Properties predicted by machine learning for materials that may not exist.

[ML-DFT-r2SCAN] FeTc2S4 (C2/m), (20-1) surface: surface energy per unit area = 0.4 J m-2